Predictions of a model fitted to DFT (not first-principles results)

MgTiO3 [Cmcm] | ML-r2SCAN with spin–orbit coupling | conduction spin splitting: 0.0 meV
Cs3BiPb4Se4O3 [R-3m] | ML-r2SCAN with spin–orbit coupling | conduction spin splitting: 0.0 meV
Fr2RbAlGa3F15 [R3] | ML-r2SCAN with spin–orbit coupling | conduction spin splitting: 0.0 meV
Al7Cr6P3O36 [R3] | ML-r2SCAN with spin–orbit coupling | conduction spin splitting: 0.0 meV
Ba2SbO2SI [P21/m] | ML-r2SCAN with spin–orbit coupling | conduction spin splitting: 0.0 meV
Rb2MoO3(SeO3) [P213] | ML-r2SCAN with spin–orbit coupling | conduction spin splitting: 3.7 meV
C16H8F3NS3 [P-1] | ML-r2SCAN with spin–orbit coupling | conduction spin splitting: 0.0 meV
K2La5Mo4P9O43 [Cmmm] | ML-r2SCAN with spin–orbit coupling | conduction spin splitting: 0.0 meV
C16H17ClO2Ge [Cc] | ML-r2SCAN with spin–orbit coupling | conduction spin splitting: 0.0 meV
Ga2BrClF8 [Immm] | ML-r2SCAN with spin–orbit coupling | conduction spin splitting: 0.0 meV
CaSn2O2BrCl [Cm] | ML-r2SCAN with spin–orbit coupling | conduction spin splitting: 8.0 meV
BaThP2S8 [P42/mbc] | ML-r2SCAN with spin–orbit coupling | conduction spin splitting: 0.0 meV